To the reader: each result here is what a machine-learned model estimates the named functional would give, not a calculation or measurement. Some random noise has been added.

With estimated DFT-HSE06, the binding energy for neutral defects (positive means attraction) for Si on S's site next to interstitial F in zinc-blende ZnS (F-43m) is 2.37 eV.
What does estimated DFT-HSE06 give for the attachment energy (one extra neutral interstitial joining a neutral cluster, positive if bound) of a complex of one vacancy and one Be on adjoining lattice sites in diamond cubic Si (Fd-3m) after capturing the Zr_i defect? 3.6 eV.
The dopant segregation energy (positive if the dopant prefers the semiconductor interior to every interface site) for the Zn_i defect at the PtGa2 (fluorite type)/Si(111) interface (remark: an idealized interface), according to estimated DFT-r2SCAN, is -1.65 eV.
For the complex binding energy for neutral pair from neutral constituents (positive if bound) of H on O's site next to Zr on Sn's site in alpha-SnO (P4/nmm), estimated DFT-HSE06 yields -0.5 eV.
The value we adopt for the estimated r2SCAN+rVV10 work of separation of the interface between Rh(111) and MgF2(101) (rutile structure) containing H at an areal density of 4.9 nm^-2 (remark: this method failed a lab check: a work of adhesion's change between two substrates) is 0.6 J m⁻².
What does estimated DFT-HSE06 give for the binding energy of the complex for neutral pair from neutral constituents (positive = bound) of Br on As's site next to Sb on As's site in B3 AlAs? 0.4 eV.
In this work, the overall binding energy for the Be2C2V cluster in diamond-cubic Ge (Fd-3m) (remark: all defects neutral) at the estimated DFT-HSE06 level is 1.1 eV.
The estimated DFT-r2SCAN best-site segregation energy (interface minus semiconductor interior) for the H_i defect at the plane of contact between W and Si(111) (remark: an idealized interface) is about -1.0 eV.
Method: estimated DFT-HSE06; property: binding energy (positive if they attract) (between neutral defects); structure: an interstitial Ti atom complexed with an interstitial Pt atom (Tiᵢ–Ptᵢ) in CuAu-I ordered InGaAs₂ (P4̄m2, an ordered alloy); value: 1.14 eV.
The short answer is that the estimated DFT-r2SCAN solute segregation energy (energy with the dopant at its preferred interface site less that with it in the semiconductor) for Ni at an interstitial site where CoSi2 meets Si(110) (remark: an idealized interface) is about -1.4 eV.
Entry for Be on a host lattice site at the boundary between Si(001) and a film of NbN (remark: an idealized interface): estimated DFT-r2SCAN interface segregation energy = -1.5 eV.
